{"formula": "triclinic Cu5GaBi2Se8(110) surface", "sg": "P1, #1", "xc": "ML-DFT (r2SCAN)", "surface energy γ [J m⁻²]": 0.29}
{"formula": "monolayer ZrSe3 on Co(0001)", "xc": "ML-r2SCAN+rVV10 with HSE06 band edges", "remark": "this method failed a lab check", "Schottky barrier Φn [eV]": 0.20}
{"formula": "tetragonal Ba2GdTmB8C8", "sg": "P4/mbm, #127", "xc": "ML-DFT (r2SCAN)", "plasma energy ħω_p [eV]": 2.91}
{"formula": "a-Si0.52Al0.28B0.2O1.324N0.291", "xc": "ML-r2SCAN+rVV10", "remark": "a learned potential made the glass", "elastic modulus [GPa]": 94}
{"formula": "a-(B2O3)0.52(Nb2O5)0.31(Bi2O3)0.17", "xc": "ML-r2SCAN with HSE06's shift", "remark": "a learned potential made the glass; this method failed a lab check", "estimated optical band gap (Tauc) [eV]": 4.25}
{"formula": "K2SrMgBi2", "sg": "P61", "xc": "ML-hybrid DFT (HSE06)", "ε_inf": 8.2}
{"formula": "R-3m CdCl2(0001) grown on Fm-3m SrCl2(111)", "xc": "ML-r2SCAN+rVV10 with HSE06 band edges", "band offset VBM(film) − VBM(substrate) [eV]": -0.85}
{"formula": "monoclinic Zn3PtSi3", "sg": "C2/m, #12", "case": "Pt_Si–Si_Pt double antisite, charge: 0", "xc": "ML-DFT (r2SCAN)", "ΔE for site exchange of a nearby atom pair [eV]": 0.79}
{"formula": "monoclinic AcY3Zr2Ta2N10(012) surface", "sg": "Pm, #6", "xc": "ML-DFT (r2SCAN)", "ionization potential (IP) [eV]": 3.79}
{"formula": "BiGe3O8", "sg": "Immm", "case": "(110) surface", "xc": "ML-DFT (r2SCAN)", "r2SCAN-calculated hydrogen adsorption energy ΔE_H [eV]": -1.75}
{"formula": "Sc2SnGe", "sg": "Imma", "case": "neutral Sc vacancy, Sc-rich", "xc": "ML-DFT (r2SCAN)", "defect formation energy [eV]": 2.30}
{"formula": "tetragonal Be2GeON2", "sg": "P-4m2, #115", "case": "N_Be–Be_N double antisite, charge: 0", "xc": "ML-DFT (r2SCAN)", "ΔE for site exchange of a nearby atom pair [eV]": 9.86}
{"formula": "hexagonal zirconium", "sg": "P63/mmc, #194", "case": "dilute In dopant", "xc": "ML-DFT (r2SCAN)", "solution enthalpy referenced to the pure solute element [eV]": -0.91}
{"formula": "orthorhombic Fe2Pd(010) surface", "sg": "Cmcm, #63", "xc": "ML-DFT (r2SCAN)", "work function Φ [eV]": 4.51}
{"formula": "IrAu6", "sg": "R-3m", "case": "(10-17) surface", "xc": "an ML model of the study of adsorption in HSE06+D4 (starting from r2SCAN's structures)", "E_ads(H) from HSE06+D4 [eV]": -0.61}
{"formula": "Pm-3m TlCl(110) grown on I-42d CuGaSe2(101)", "xc": "ML-r2SCAN+rVV10 with HSE06 band edges", "band offset VBM(film) − VBM(substrate) [eV]": -1.38}
{"formula": "tetragonal LaMg4Ag2", "sg": "P42/mnm, #136", "xc": "ML-r2SCAN+rVV10", "G [GPa]": 21.0}
{"formula": "orthorhombic SrCa3Zn4Te4O4", "sg": "P212121, #19", "xc": "ML-r2SCANh", "total (electronic + ionic) dielectric constant": 13.0}
{"formula": "hexagonal Sr15Cr", "sg": "P-6m2, #187", "case": "Cr_Sr–Sr_Cr double antisite, charge: 0", "xc": "ML-DFT (r2SCAN)", "ΔE for site exchange of a nearby atom pair [eV]": 1.64}
{"formula": "Ca dissolved in Cu at 450 K", "xc": "ML-DFT (r2SCAN)", "free energy of solute segregation to grain boundaries [eV]": -1.41}
{"formula": "Ti2N on CdSe(0001)", "xc": "ML-DFT (r2SCAN)", "specific interfacial energy [J m⁻²]": 0.19}
{"formula": "triclinic Ag3RuO4", "sg": "P-1, #2", "xc": "ML-DFT (r2SCAN)", "mh [m_0]": 2.98}
{"formula": "triclinic C16H16O5S", "sg": "P-1, #2", "case": "N-for-O substitution", "xc": "ML-hybrid DFT (HSE06)", "remark": "further charges may be stable", "acceptor ionization energy (-/0) [eV]": 2.67}
{"formula": "La0.5Bi0.5Sc0.25Lu0.75O3/BaZrO3 heterostructure (substrate: GdScO3(001))", "xc": "an ML model of a dielectric-dependent hybrid + spin-orbit coupling", "remark": "this method failed a lab check", "band offset CBM(second layer) − CBM(first layer) [eV]": -0.01}